Machine-learning estimates, not calculations

CoSn(0001) (P6/mmm) with a VIr3(100) (Pm-3m) overlayer was studied in ML-r2SCAN+rVV10, where its work of separation equals 5.3 J/m².

Within ML-r2SCAN+rVV10, P41212 SiO2(001) on I-42d CuBS2(101) is found to have a work of separation of 1.4 J/m².

CdZnTe2(100) (P-4m2) [zincblende (110)] with a MgAl2O4(110) (Fd-3m) overlayer was studied in ML-r2SCAN+rVV10, where its work of separation equals 0.5 J/m².

Within ML-r2SCAN+rVV10, Pm-3m NdHg(110) on P63/mmc La(0001) is found to have a work of separation of 1.9 J/m².

Within ML-r2SCAN+rVV10, Fd-3m Ge(110) on Fm-3m Rb2SnCl6(110) is found to have a work of separation of 0.7 J/m².

Within ML-r2SCAN+rVV10, Pm-3m Ti3AlN(110) on F-43m CdS(100) (remark: this method failed a lab check: work of separation) is found to have a work of separation of 3.1 J/m².

CuBSe2(101) (I-42d) with a TiO2(112) (I41/amd) overlayer was studied in ML-r2SCAN+rVV10, where its work of separation equals 0.5 J/m².

Im-3m Na(110) on Pm-3n Nb3Te(110) was studied in ML-r2SCAN+rVV10, where its work of separation equals 1.1 J/m².

Within ML-r2SCAN+rVV10, LuNbO4(110) (C2/c) with a CoSi(100) (P213) overlayer (remark: this method failed a lab check: work of separation) is found to have a work of separation of 1.1 J/m².

Within ML-r2SCAN+rVV10, P63/mmc NiAs(10-11) on P-31m BaSb2O6(11-20) (remark: this method failed a lab check: work of separation) is found to have a work of separation of 1.2 J/m².

Within ML-r2SCAN+rVV10, YNbO4(010) (C2/c) with a MgGeAs2(100) (I-42d) overlayer is found to have a work of separation of 0.6 J/m².

Zr(0001) on ZnO(11−20) (wurtzite structure) was studied in ML-r2SCAN+rVV10 (remark: this method failed a lab check: a work of adhesion's change between two substrates), where its work of separation equals 3.8 J/m².

Pnma GdScO3(001) on Fd-3m Ge(100) was studied in ML-r2SCAN+rVV10, where its work of separation equals 1.2 J/m².

YCu5(0001) (P6/mmm) with a Th(100) (Fm-3m) overlayer was studied in ML-r2SCAN+rVV10, where its work of separation equals 2.7 J/m².

Y3Ge5(001) (Fdd2) with a Co2FeAl(100) (Fm-3m) overlayer was studied in ML-r2SCAN+rVV10, where its work of separation equals 4.6 J/m².

Tm2O2S(01-11) (P-3m1) with a Sn(110) (I41/amd) overlayer was studied in ML-r2SCAN+rVV10 (remark: this method failed a lab check: work of separation), where its work of separation equals 0.8 J/m².